| formula | space group | system | theory | heat of solution with respect to the pure elemental solute [eV] |
|---|---|---|---|---|
| Ru | P63/mmc | dilute Sn solute | ML-r2SCAN | 0.83 |
| zirconium (Zr) | P6/mmm, No. 191 | Fe at infinite dilution | ML-r2SCAN | 0.96 |